A F-on-S substitution (F_S) in Na₈Pd₄TeS₇ in No. 1 was studied in ML-HSE (remark: further charges may be stable), where its charge-state transition level (+/0) referenced to the VBM equals 0.98 eV.
A Zr-on-Nd substitution (Zr_Nd) in Zn₂NdVO₆ in No. 36 was studied in ML-HSE (remark: further charges may be stable; 4f levels left out), where its charge-state transition level (+/0) referenced to the VBM equals 3.08 eV.
A Si-on-Sb substitution (Si_Sb) in Sb₂P₃N₇ in No. 15 was studied in ML-HSE (remark: further charges may be stable), where its charge-state transition level (+/0) referenced to the VBM equals 1.51 eV.
Within ML-r2SCAN with HSE06 band edges, an O self-interstitial (Oᵢ) in Sr₂SnO₄ (strontium orthostannate) in No. 186 (remark: further charges may be stable) is found to have a charge-state transition level (+/0) referenced to the VBM of 0.94 eV.
A Ge-on-As substitution (Ge_As) in Ca₅Sn₂As₆ in No. 55 was studied in ML-HSE (remark: further charges may be stable), where its charge-state transition level (+/0) referenced to the VBM equals 0.01 eV.
Cr on Sc's site in Sr2ScGaO5 in Cmc21 was studied in ML-r2SCAN with HSE06 band edges (remark: further charges may be stable), where its charge-state transition level (+/0) referenced to the VBM equals 2.07 eV.
Within ML-r2SCAN with HSE06 band edges, the H interstitial (Hᵢ) in PdSeO₄ (palladium selenate) in No. 15 (remark: further charges may be stable) is found to have a charge-state transition level (+/0) referenced to the VBM of 1.00 eV.
Within ML-HSE, a Nb-on-Sn substitution (Nb_Sn) in SnO₂ (tin dioxide) in No. 136 (remark: further charges may be stable) is found to have a charge-state transition level (+/0) referenced to the VBM of 2.72 eV.